These calculated values have been blurred a little, so none is exact

## α-quartz SiO2 (P3221), N on O's site next to P on Si's site
approximate DFT-HSE06 results
pairing energy (positive = bound) for N(O)× + P(Si)• -> (N(O)-P(Si))•: 0.51 eV